Rough figures, taken from calculations and perturbed at random

{"compound": "sapphire (Al2O3)", "system": "nearest-neighbor N_{O}–V_{O} pair", "method": "approximate HSE06", "charge-state transition level (0/-1) under the CBM [eV]": 3.72}
{"compound": "sinoite (Si2N2O)", "system": "nearest-neighbor Al_{Si}–C_{N} pair", "method": "approximate HSE06", "charge-state transition level (-1/-2) under the CBM [eV]": 2.33}
{"compound": "4H-SiC", "system": "nearest-neighbor O_{i}–O_{i} pair", "method": "approximate HSE06", "remark": "O_i–O_i(+2) can rearrange into a lower defect", "charge-state transition level (+2/0) under the CBM [eV]": 2.36}
{"compound": "rock-salt MgO", "system": "nearest-neighbor Ga_{Mg}–H_{i} pair", "method": "approximate HSE06", "charge-state transition level (0/-2) under the CBM [eV]": 0.06}